Estimated by a model fitted to DFT

[ML-estimated r²SCAN+rVV10] I4₁md NbAs (103)/Pnnm PtGe₂ (010) interface: work of separation = 1.67 J/m^2